# Learned estimates of DFT results for possibly hypothetical materials (not simulated directly)

[ML-r2SCAN+rVV10] monoclinic FeAu2(NH3)2(CN)4 (C2/c): universal anisotropy index = 4.9
[ML-DFT (r2SCAN)] CaAgAl6 (P4/mmm): universal anisotropy index = 0.34